Machine-learning estimates for real and hypothetical materials (not calculations).

Within ML-r2SCAN, Ca5Al2Au (I4/mcm) is found to have a plasmonic figure of merit −ε′/ε″ at 633 nm of 0.73.

Within ML-r2SCAN, La11MgPPdPb6 (Pm) is found to have a plasmonic figure of merit −ε′/ε″ at 633 nm of 0.00.

Within ML-r2SCAN, Sr6IrPt (R-3) is found to have a plasmonic figure of merit −ε′/ε″ at 633 nm of 0.48.

VRh (Amm2) was studied in ML-r2SCAN, where its plasmonic figure of merit −ε′/ε″ at 633 nm equals 0.01.

Within ML-r2SCAN, Ca3Cu4Rh2 (C2/m) is found to have a plasmonic figure of merit −ε′/ε″ at 633 nm of 0.17.

La2ScMg (P4/mmm) was studied in ML-r2SCAN, where its plasmonic figure of merit −ε′/ε″ at 633 nm equals 0.43.

Within ML-r2SCAN, Ba5Pd2Zn5 (C2/m) is found to have a plasmonic figure of merit −ε′/ε″ at 633 nm of 0.78.

Cu2Sn12Ir5Rh5 (P63/mmc) was studied in ML-r2SCAN, where its plasmonic figure of merit −ε′/ε″ at 633 nm equals 0.10.

MoCrRhIr (Pmmm) was studied in ML-r2SCAN, where its plasmonic figure of merit −ε′/ε″ at 633 nm equals 0.05.

Within ML-r2SCAN, Au8Zn3Ga2 (Cmmm) is found to have a plasmonic figure of merit −ε′/ε″ at 633 nm of 1.61.

La11Al8In2Ga4 (P312) was studied in ML-r2SCAN, where its plasmonic figure of merit −ε′/ε″ at 633 nm equals 0.08.

PdTi6O4 (Cmcm) was studied in ML-r2SCAN, where its plasmonic figure of merit −ε′/ε″ at 633 nm equals 0.27.